Surrogate-model predictions

Formula, Case, Functional, Remark, Result
4H-SiC, Fe at an interstitial site with a single Fe interstitial as its nearest neighbour, surrogate HSE06, shallow levels aren't counted, +1/0 thermodynamic level (from VBM) 2.16 eV
α-Al2O3, "Be_Al substitution paired with an extra, interstitial N atom", surrogate HSE06, -, binding energy with the Fermi level at the conduction band's bottom -0.2 eV